Estimates, from a fitted model

# ML-estimated band gap [eV]; ML-estimated fusion temperature [K]; ML-estimated coefficient of thermal conductivity [W/(m K)]; ML-estimated volume per atom [Å³]; ML-estimated formation enthalpy [eV/atom]
CuCsAsSe3: 1.3, 760, 0.64, 29, -0.55
strontium gallium tin selenide Sr4Ga4SnSe12: 2.3, 1230, 0.70, 27, -1.32
cesium bismuth oxide CsBiO2: 2.9, 1023, 1.1, 24, -1.44
Dy3.95Tb0.05TiSe4O4: 0.25, 1869, 1.6, 19.0, -2.89
Ag6P0.75As0.25O5I: 1.9, 1020, 0.55, 16.5, -0.83
Eu3SbO7: 3.4, 2121, 2.5, 13.6, -2.99
SrCs4H6S6: 3.9, 694, 0.76, 25, -0.98
cesium thallium rubidium chloride CsTl0.81Rb0.09Cl3 (space group Fm-3m): 2.6, 706, 0.50, 33, -1.57
holmium ytterbium titanium oxide Ho1.94Yb0.06Ti2O7: 3.6, 2192, 1.9, 11.7, -3.65
SnS0.78Se1.22: 1.5, 923, 4.0, 25, -0.47
WS1.34Se0.66: 1.9, 1620, 46, 18.6, -0.82
Rb3Nb3(BO6)2: 3.7, 1483, 1.9, 13.7, -2.73
barium thulium gallium sulfide Ba2TmGaS5: 3.1, 1633, 1.0, 26, -2.03
thallium sulfide Tl2S3: 1.7, 663, 0.74, 26, -0.24
CdYBrO2: 3.9, 1661, 3.3, 17.9, -2.56
Li2CoW1.6Mo0.4O8: 2.3, 1341, 2.4, 10.5, -2.16
Lu0.08Bi0.92I3: 1.8, 695, 0.40, 43, -0.47
Cs1.85Tl0.15Te: 2.6, 937, 0.47, 51, -1.17
rubidium strontium bromide RbSrBr3: 6.3, 966, 0.8, 38, -2.32
Cs2SnBr0.7Cl5.3: 4.1, 791, 0.63, 31, -1.77
strontium nitride Sr3N2: 1.0, 1527, 2.4, 23, -0.70
indium gallium antimonide In0.04Ga0.96Sb: 0.66, 929, 14, 29, -0.21
iron osmium antimonide Fe0.04Os0.96Sb2: 0.22, 1477, 7.3, 21, -0.06
K2CeV2O8 (space group P2_1/c): 2.1, 1276, 1.9, 16.2, -2.78